These calculated values have been blurred a little, so none is exact

| crystal | symmetry | case | method | remark | result |
|---|---|---|---|---|---|
| beta-Si$_3$N$_4$ | P6$_3$/m | boron-on-silicon substitution (BSi) | approximate HSE06 | - | acceptor ionization energy (-/0) 1.22 eV |
| zinc-blende GaAs | F-43m | Be on Ga's site next to Cu on Ga's site | approximate HSE06 | - | acceptor ionization energy (-/0) 0.35 eV |
| monoclinic HfO$_2$ | P2$_1$/c | vacancy–magnesium complex (VO–MgHf) | approximate HSE06 | the host may rearrange around Mg_Hf–v_O(+2) | (0/2+) level relative to the valence band maximum 1.04 eV |
| sapphire (Al$_2$O$_3$) | - | silicon–gallium complex (SiAl–GaAl) | approximate HSE06 | some electrons of Ga_Al–Si_Al(-3) may be the host's own | (3-/-) level relative to the valence band maximum 7.4 eV |